# Predictions of a model fitted to DFT for real and hypothetical materials

MgIn3Ir3SeS4 in No. 5 by ML-r2SCAN meta-GGA (remark: without LO-TO splitting) -> highest phonon wavenumber at q = 0 (without LO–TO splitting) 384 1/cm
DyAlGa2B4Ru in No. 38 by ML-r2SCAN meta-GGA (remark: without LO-TO splitting) -> highest phonon wavenumber at q = 0 (without LO–TO splitting) 942 1/cm
Sr4CaCe2Mg2S13 in No. 146 by ML-r²SCAN+rVV10 (remark: without LO-TO splitting) -> highest phonon wavenumber at q = 0 (without LO–TO splitting) 406 1/cm
NiPtF6 in P-31c by ML-r²SCAN+U (remark: without LO-TO splitting) -> highest phonon wavenumber at q = 0 (without LO–TO splitting) 630 1/cm
AuBi2 in No. 139 by ML-r2SCAN meta-GGA (remark: without LO-TO splitting) -> highest phonon wavenumber at q = 0 (without LO–TO splitting) 118 1/cm
BaYHfPSe6 in No. 7 by ML-HSEsol (remark: without LO-TO splitting) -> highest phonon wavenumber at q = 0 (without LO–TO splitting) 391 1/cm
eringaite (calcium scandium silicate) by ML-r2SCAN meta-GGA (remark: without LO-TO splitting) -> highest phonon wavenumber at q = 0 (without LO–TO splitting) 979 1/cm
SrCuGe2O6 in No. 15 by ML-r²SCAN+U (remark: without LO-TO splitting) -> highest phonon wavenumber at q = 0 (without LO–TO splitting) 846 1/cm
Sc4SbSe2S in No. 72 by ML-r2SCAN meta-GGA (remark: without LO-TO splitting) -> highest phonon wavenumber at q = 0 (without LO–TO splitting) 311 1/cm
NiVTcO7 in R-3 by ML-PBEsol+U (remark: without LO-TO splitting) -> highest phonon wavenumber at q = 0 (without LO–TO splitting) 983 1/cm
Ra2AuInO4 in No. 123 by ML-r2SCAN meta-GGA (remark: without LO-TO splitting) -> highest phonon wavenumber at q = 0 (without LO–TO splitting) 674 1/cm
KNi3Ge2 in No. 194 by ML-r2SCAN meta-GGA (remark: without LO-TO splitting) -> highest phonon wavenumber at q = 0 (without LO–TO splitting) 304 1/cm